| crystal | space group | functional | result |
|---|---|---|---|
| film of cubic GaAs (111)B on PuBr3-type DyCl3 (010) | - | ML-r²SCAN+rVV10 | interface dipole potential step ΔV 0.71 eV |
| Ru2PdCu12Ti15 | P4/mmm | ML-r2SCAN | logarithmic derivative of the magnetic moment with respect to volume 1.19 |
| Bi30Ag45P2 | P-1 | ML-r²SCAN+rVV10 | calculated density 10.6 g/cm^3 |
| Au3Hg3Mg2 | Pmmm | ML-r2SCAN | ρλ along the worst axis 11.7 ×10⁻¹⁶ Ω m² |